# Surrogate-model predictions for materials that may not exist (not first-principles results)

formula	space group	system	theory	result
Na2Pb3ThS6	C2/m	-	ML-DFT-r2SCAN	average lattice thermal conductivity κL at 300 K without isotope scattering (Boltzmann transport equation, r2SCAN) 1.0 W/m·K
Sr2Ca4Si3Ge3N12	I-4	for T = 300 K	ML-DFT-r2SCAN	phonon thermal conductivity of the isotopically pure crystal 2.6 W/m·K
GdSn2TaV8O28	Pc	at 300 K	ML-DFT-r2SCAN	phonon thermal conductivity of the isotopically pure crystal 1.3 W/m·K
Mg3Tl6In4Si5O22	P-1	for T = 300 K	ML-DFT-r2SCAN	phonon thermal conductivity of the isotopically pure crystal 0.9 W/m·K
SrSiS3	C2/c	for T = 300 K	ML-r²SCAN+rVV10	phonon thermal conductivity of the isotopically pure crystal 1.0 W/m·K
CaB2Se6	Cmce	temperature: 300	ML-r²SCAN+rVV10	average lattice thermal conductivity κL at 300 K without isotope scattering (Boltzmann transport equation, r2SCAN) 0.8 W/m·K
Ni2Pt3O8	C2/m	temperature: 300	ML-DFT-r2SCAN	average lattice thermal conductivity κL at 300 K without isotope scattering (Boltzmann transport equation, r2SCAN) 29 W/m·K
Be5Ag10Ge3C2S20	Amm2	for T = 300 K	ML-r²SCAN+rVV10	phonon thermal conductivity of the isotopically pure crystal 0.5 W/m·K
Mg2Sn2AsP3	C2	-	ML-r²SCAN+rVV10	average lattice thermal conductivity κL at 300 K without isotope scattering (Boltzmann transport equation, r2SCAN) 15 W/m·K
SbS2	P21/c	temperature: 300	ML-r²SCAN+rVV10	average lattice thermal conductivity κL at 300 K without isotope scattering (Boltzmann transport equation, r2SCAN) 1.3 W/m·K
Sr4SnTe5	R-3m	-	ML-r²SCAN+rVV10	average lattice thermal conductivity κL at 300 K without isotope scattering (Boltzmann transport equation, r2SCAN) 2.1 W/m·K
LiAl3ON3H	C2/m	-	ML-DFT-r2SCAN	average lattice thermal conductivity κL at 300 K without isotope scattering (Boltzmann transport equation, r2SCAN) 31 W/m·K